Learned estimates of DFT results (not first-principles results):

Ga₂S₃ (space group P3̄m1, No. 164) by ML-r2SCAN+rVV10 → electron effective mass 0.33 m_e